Estimated by a model fitted to DFT

| Crystal | Space group | System | Method | Remark | Result |
|---|---|---|---|---|---|
| cuprous oxide | Pn-3m, #224 | Te<sub>i</sub> migration, cuprite, doubly positive | ML-r2SCAN | - | migration barrier 0.65 eV |
| rutile GeO2 | P42/mnm | Cd on Ge's site next to Li on Ge's site | estimated HSE06 | - | binding energy (positive if they attract) (Cd_Ge(-2) + Li_Ge(-1) → Cd_Ge–Li_Ge(-3)) 0.06 eV |
| zirconia | P4<sub>2</sub>/nmc, #137 | Cr<sub>i</sub> migration, tetragonal, doubly positive | estimated HSE06 | - | migration barrier 2.24 eV |
| fluorite calcium fluoride | - | nearest-neighbor P<sub>Ca</sub>–Sc<sub>Ca</sub> pair | estimated HSE06 | shallow levels aren't counted | transition level below conduction band (+4/+2) 6.45 eV |